Task: estimate the ML-DFT (r2SCAN) result for Sr2CuZn7 (P-4m2).
Answer: bulk modulus B_0 57 GPa

Task: estimate the ML-r2SCAN+rVV10 with HSE06 band edges result for Mg3P2O8(011) on BiI3(01-12).
Answer: valence band offset (Mg3P2O8 relative to BiI3) -2.22 eV

Q: What does ML-DFT (r2SCAN) give for tetragonal La5Pt4Sn10 (P4/mbm, no. 127)?
A: The shear modulus is 37.8 GPa.

Task: estimate the ML-r2SCAN+rVV10 result for orthorhombic TeH13C18S (P212121, no. 19).
Answer: shear modulus 6.3 GPa